{"compound": "Cr4GaAlC2", "space_group": "P-6m2", "system": "neutral Cr vacancy, Cr-rich", "method": "ML-r²SCAN", "variation of the total magnetic moment [Bohr magnetons]": 1.90}
{"compound": "TiAl(110) on Sr2Ta2O7(010), fit 2", "method": "ML-r2SCAN+rVV10", "minimum distance across the interface d_min [angstrom]": 1.94}